Surrogate-model predictions

monoclinic ZrO2 (P21/c), Si_O-Cu_i complex | ML-estimated HSE06 | energy gain upon Si_O(-2) + Cu_i(+1) → Si_O–Cu_i(-1): 1.57 eV